Neural-network predictions for real and hypothetical materials

ML-HSE06 + spin-orbit coupling run on Si1−xGex (x = 0.5)/Al0.3125Ga0.6875As0.875P0.125 heterojunction grown on GaAs(110) (remark: this method failed a lab check) finished: valence-band offset (Si0.5Ge0.5 minus Al0.3125Ga0.6875As0.875P0.125) = 0.47 eV
ML-r2SCAN+rVV10 run on P63/mmc NiAs(10-10) on Fm-3m Th(111) (remark: this method failed a lab check) finished: W_sep = 2.93 J m⁻²
ML-r2SCAN+rVV10 with HSE06 band edges run on P63mc CdSe(11-20) on P63/mmc BN(0001) finished: valence-band offset (CdSe minus BN) = 0.70 eV
ML-r2SCAN with HSE06 band edges run on gallium aluminum oxide Ga3AlO6 (P-1, triclinic), F at the O position, optimal growth conditions for forming the defect (remark: further charges may be stable) finished: formation energy for E_F in the middle of the band gap = -0.45 eV
ML-r2SCAN+rVV10 run on gallium chloride GaCl4 (C2/m, monoclinic) finished: conduction-band effective mass = 4.1 m_e
ML-r2SCAN run on amorphous ZrO2/largely disordered PdY interface, with 4.5 interfacial O atoms per nm² (remark: a learned potential made the glass) finished: unrelaxed W_ad = 4.20 J m⁻²
an ML model of the study of a defect (r2SCAN+rVV10, against HSE06's band edges, with one trapped carrier's self-interaction removed) run on GeN8P4Sn (Pc, monoclinic), Si at the P position (remark: further charges may be stable) finished: defect formation energy at mid-gap under the most favorable growth conditions = 0.51 eV
ML-r2SCAN+rVV10 run on AsScSe (C2/m, monoclinic), neutral Se vacancy defect, selenium chemical potential at its upper limit finished: ΔE_f = 2.87 eV
ML-r2SCAN run on BaCa6La2Ti2Zn (R-3) finished: ΔH_f = 0.09 eV per atom
ML-r2SCAN+rVV10 run on copper aluminum gallium telluride Cu2AlGaTe4 (P2/c, monoclinic) finished: isotropic average of the lattice thermal conductivity tensor at room temperature without isotopic disorder (phonon Boltzmann equation, r2SCAN meta-GGA) = 7.4 W/m·K
ML-r2SCAN run on zirconium manganese carbide ZrMn3C4 (R-3m, rhombohedral), neutral C vacancy defect, carbon chemical potential at its upper limit finished: ΔE_f = -0.03 eV
ML-r2SCAN run on NbSn2 in contact with GaSb(001) finished: interface energy E_int = 0.85 J m⁻²